Estimated by a model fitted to DFT

Task: estimate the ML-predicted r2SCAN+rVV10 result for Ca(001) on MgB2(10−11) (aluminium diboride structure) (remark: this method has passed no lab check, and failed one on pairs that react).
Answer: separation work 1.7 J/m²

Q: What does ML-predicted r2SCAN+rVV10 give for rhombohedral Y2C (0001) with a cubic TbHg (111) overlayer?
A: The ideal work of separation (W_sep) is 2 J/m².

Q: What does ML-predicted r2SCAN+rVV10 give for tetragonal CuInSe2 (101) with a tetragonal FePt (101) overlayer (remark: this method failed a lab check: work of separation)?
A: The ideal work of separation (W_sep) is 1.6 J/m².

Task: estimate the ML-predicted r2SCAN+rVV10 result for Zn(0001) on MoSi2(101) (molybdenum disilicide structure) (remark: this method has passed no lab check, and failed one on pairs that react).
Answer: separation work 1.9 J/m²